Predictions of a model fitted to DFT for real and hypothetical materials (not simulated directly):

With ML-r²SCAN+rVV10, quasi-harmonic to first order, we obtain for Ba3LaTlRhN2 (P3m1) a direction-averaged linear expansion coefficient αL(300 K) computed with the r2SCAN functional of 13.2 ppm/°C. Calculations on Ti2Cu13As2P4 (No. 49) with ML-r²SCAN, quasi-harmonic to first order yield a direction-averaged linear expansion coefficient αL(300 K) computed with the r2SCAN functional of 16.3 ppm/°C.